A fitted model's guesses (not simulated directly):

| Crystal | Space group | Functional | ρλ along the worst axis [×10⁻¹⁶ Ω m²] |
|---|---|---|---|
| MnCr4N4 | P2/m | ML-r2SCAN meta-GGA | 90 |